Values estimated by a neural network for known or invented materials:

compound & space group & system & functional & remark & (+/0) CTL above the VBM [eV] \\
\hline
monoclinic C$_2$CsO$_6$Sm & C2/c, No. 15 & zirconium replacing samarium & ML-r²SCAN with HSE06 band edges & further charges may be stable; 4f levels left out & 4.33 \\
HgCdTe2 & P-4m2 & interstitial Cd & ML-DFT-HSE06 & further charges may be stable & 0.72 \\
orthorhombic O$_8$Pb$_3$Sn & Immm, No. 71 & oxygen self-interstitial & ML-r²SCAN with HSE06 band edges & further charges may be stable & 0.79 \\
monoclinic Al$_2$O$_3$ & Cc, No. 9 & titanium replacing aluminum & ML-DD-RSH-CAM & further charges may be stable & 5.42 \\
anti-La2O3-type Mg$_3$Sb$_2$ & - & tellurium replacing antimony & ML-DFT-HSE06 & further charges may be stable & 0.62 \\
monoclinic Al$_2$BaP$_2$ & P2$_1$/c, No. 14 & aluminum self-interstitial & ML-r²SCAN with HSE06 band edges & further charges may be stable & 1.44 \\
rhombohedral La$_3$NpRb$_3$S$_8$ & R-3m, No. 166 & sulfur-site vacancy & ML-DFT-HSE06 & further charges may be stable & 2.45 \\
Ba3SnP3 & P21/c & O on P's site & ML-DFT-HSE06 & further charges may be stable & 0.78 \\